- Sc5P4S [I4/mmm], (001) facet: ML-BEEF-vdW, on RPBE's structures BEEF-vdW oxygen adsorption energy E_ads -0.06 eV
- CdBeTe2 [I-42d], (102) facet: ML-RPBE O adsorption energy (RPBE) 0.74 eV
- NiCuAl [P4/nmm], (110) facet: ML-RPBE DFT-RPBE CH3 adsorption energy 0.87 eV
- VSn3 [I4/mmm], (112) facet: ML-r²SCAN oxygen adsorption energy calculated with the r²SCAN functional -0.88 eV
- Mg5V3N8 [R-3m], (01-12) facet: ML-r²SCAN oxygen adsorption energy calculated with the r²SCAN functional 0.58 eV
- Sr4MnSi3 [Pmm2], (001) facet: ML-RPBE N adsorption energy (RPBE) -0.64 eV
- YTi2N3 [I4/mmm], (112) facet: ML-RPBE N adsorption energy (RPBE) -0.02 eV
- Ti2In3 [C2/m], (001) facet: an ML model of the study of adsorption in HSE06+D4 (starting from r2SCAN's structures) E_ads(N) from HSE06+D4 -0.71 eV
- Ba8Rh2N [C2/m], (31-1) facet: ML-RPBE DFT-RPBE OH adsorption energy -1.83 eV
- Y2Sc2TiSiO [Pmn2_1], (210) facet: ML-RPBE N adsorption energy (RPBE) -2.82 eV
- Ni4Al3Ge [P-3m1], (0001) surface: ML-RPBE C adsorption energy (RPBE) 3.35 eV
- La2Cu3Al [P63/mmc], (10-10) surface: ML-r²SCAN sulfur adsorption energy calculated with the r²SCAN functional -3.42 eV